Estimates, from a fitted model

For each compound: ML-estimated formation enthalpy [eV/atom]; ML-estimated elastic modulus E [GPa]; ML-estimated thermal conductivity [W/(cm K)]
AuSi4: 0.03, 122, 0.169
monoclinic WPb4N4Cl2 (P2_1/m, monoclinic): -0.35, 51, 0.0130
Ir2Ho4V2O15: -2.7, 161, 0.0323
NaH2ClO: -1.5, 29.7, 0.0185
SiPb3: 0.18, 34.6, 0.089
Ga4CO4: -1.7, 136, 0.089
MoCa3F12: -3.5, 59, 0.0178
Ta2Hf: -0.05, 117, 0.187
TcBa: 0.24, 29.7, 0.059
CaMg3Te4O15: -1.9, 167, 0.052
Co2Rb6Cr3O14: -1.9, 40.5, 0.0125
NdKCs2Cl6: -2.5, 22.2, 0.0071
Sn24Ga4Y5Sr: -0.39, 68, 0.168
orthorhombic IrCe (Pnma, orthorhombic): -0.8, 77, 0.093
YbO3: -2.3, 125, 0.0310
TiNaCs2Cl7: -2.1, 22.6, 0.0055
ZrSiTe4: -0.63, 44.4, 0.0118
B2Se3: -0.23, 29.6, 0.087
MnKBAsF11: -2.7, 26.2, 0.0118
Zn7MgLa4SiO16: -2.7, 134, 0.0208
TlO3: -0.38, 68, 0.0269
Ho1.4Bi0.6Ru2O6.94: -2.1, 199, 0.0241
K2CdTe2O6: -1.5, 51, 0.0111
Y3Ge4: -0.8, 127, 0.089